Estimates, from a fitted model

Columns: ML-estimated static permittivity; ML-estimated bulk modulus [GPa]; ML-estimated band gap [electron-volts]
K4Cs2TiGe4O13 is 9 53 4.29
P2TeO7 is 11 40 5.02
Al0.45In0.55N is 10 160 2.63
GeCl2 is 17 19 4.09
NaZn1.18Sn0.82O4 is 10 100 3.11
Mg3(YO3)2 is 15 140 6.21
Al0.6In0.4N [P63mc] is 10 170 3.17
ScMn2SbS6 [R3, No. 146] is 25 48 1.18
BaGe2PbO6 is 15 66 3.71
KH3Ru2O6 is 12 53 0.96
NaGaMo2O8 is 7.5 48 4.00
CsCoC4O4 is 4.0 24 4.04
IrSe2O6 is 8 32 1.80
YbTaHO6 [Pbcn, No. 60] is 15 100 3.27
HoErO3 [Pnma, No. 62] is 20 160 5.93
Ba4CaV4O15 is 11 61 3.26